ML-r2SCAN+rVV10 gives Fm-3m HoS(100) on F-43m NbFeSb(110) (remark: this method failed a lab check) a work per unit area to separate the interface into two free surfaces of 1.92 J/m2.
ML-r2SCAN+rVV10 gives an orthorhombic InI(010)/tetragonal AgGaS2(110) junction (remark: this method failed a lab check) a work per unit area to separate the interface into two free surfaces of 0.39 J/m2.
ML-r2SCAN+rVV10 gives I-42m Cu2CdSiTe4(001) on F-43m ScNiSb(100) (remark: this method failed a lab check) a work per unit area to separate the interface into two free surfaces of 1.57 J/m2.
ML-r2SCAN+rVV10 gives I4/m Ti4O5(100) on R-3m GaGeTe(0001), fit 2 (remark: this method failed a lab check) a work per unit area to separate the interface into two free surfaces of 0.86 J/m2.
ML-r2SCAN+rVV10 gives a trigonal CaMg2Bi2(10-11)/tetragonal SrAu2O4(110) junction (remark: this method failed a lab check) a work per unit area to separate the interface into two free surfaces of 2.49 J/m2.
ML-r2SCAN+rVV10 predicts that an orthorhombic InPO4(112)/tetragonal Cr5B3(001) junction (remark: this method failed a lab check) has a work per unit area to separate the interface into two free surfaces of 3.08 J/m2.
ML-r2SCAN+rVV10 gives a hexagonal Nb2AlC(0001)/tetragonal Pb2ZrTiO6(100) [perovskite (110)] junction (remark: this method failed a lab check) a work per unit area to separate the interface into two free surfaces of 3.06 J/m2.
ML-r2SCAN+rVV10 gives a hexagonal Ti2AlC(0001)/orthorhombic Cs2P3(001) junction (remark: this method failed a lab check) a work per unit area to separate the interface into two free surfaces of 0.42 J/m2.
ML-r2SCAN+rVV10 predicts that a hexagonal NbN(10-11)/cubic SnF3(111) junction (remark: this method failed a lab check) has a work per unit area to separate the interface into two free surfaces of 2.77 J/m2.
ML-r2SCAN+rVV10 gives a cubic NdTe(100)/hexagonal Er(0001) junction (remark: this method failed a lab check) a work per unit area to separate the interface into two free surfaces of 1.59 J/m2.
ML-r2SCAN+rVV10 predicts that an orthorhombic PtSi(101)/cubic Pt(111) junction (remark: this method failed a lab check) has a work per unit area to separate the interface into two free surfaces of 3.83 J/m2.
ML-r2SCAN+rVV10 gives a rhombohedral MgPSe3(0001)/cubic CaO(100) junction (remark: this method failed a lab check) a work per unit area to separate the interface into two free surfaces of 0.31 J/m2.
ML-r2SCAN+rVV10 predicts that a tetragonal WSi2(001)/monoclinic ScAl3N4(010) [wurtzite (11-20)] junction (remark: this method failed a lab check) has a work per unit area to separate the interface into two free surfaces of 2.46 J/m2.
ML-r2SCAN+rVV10 predicts that a hexagonal WSe2(0001)/rhombohedral RbLuS2(10-14) junction (remark: this method failed a lab check) has a work per unit area to separate the interface into two free surfaces of 0.33 J/m2.
ML-r2SCAN+rVV10 predicts that a cubic ZnSe(110)/hexagonal Be(0001) junction (remark: this method failed a lab check) has a work per unit area to separate the interface into two free surfaces of 0.92 J/m2.
ML-r2SCAN+rVV10 predicts that P63/mmc Re(0001) on Fm-3m Mg2Ge(111) (remark: this method failed a lab check) has a work per unit area to separate the interface into two free surfaces of 2.06 J/m2.